Estimated by a model fitted to DFT

crystal  theory  remark  ideal work of separation [J m⁻²]
orthorhombic IrGe (011)/monoclinic MoO2 (100)  surrogate r²SCAN+rVV10  -  1.17
cubic Ir3Ge7 (100)/orthorhombic PtGeSe (010)  surrogate r²SCAN+rVV10  this method failed a lab check: work of separation  1.43
cubic TmMg (100)/cubic AuZn (111)  surrogate r²SCAN+rVV10  -  3.41
tetragonal SrMoO4 (112)/ε-GaSe (0001)  surrogate r²SCAN+rVV10  -  0.26
monoclinic PbTi3O7 (001)/rhombohedral RbTmO2 (10-14)  surrogate r²SCAN+rVV10  -  1.61
tetragonal TiAl3 (112)/cubic Nb3Pt (110)  surrogate r²SCAN+rVV10  -  3.9
Pm-3m ZrIr3(100) on P63/mmc Pt2B(10-10)  surrogate r²SCAN+rVV10  -  4.52
hexagonal Mg (10-11)/M-LiTa3O8 (110)  surrogate r²SCAN+rVV10  this method failed a lab check: work of separation  0.88
orthorhombic Ni2Ge (001)/hexagonal Mg (10-11)  surrogate r²SCAN+rVV10  -  2.98
trigonal Sc2C (01-11)/orthorhombic BaB2Se6 (001)  surrogate r²SCAN+rVV10  this method failed a lab check: work of separation  2.19
Pm-3m ThRh3(111) on Pnnm RuSb2(010)  surrogate r²SCAN+rVV10  this method failed a lab check: work of separation  2.43
C2/m NbAs2(20-1) on Pnma BaI2(101)  surrogate r²SCAN+rVV10  this method failed a lab check: work of separation  0.55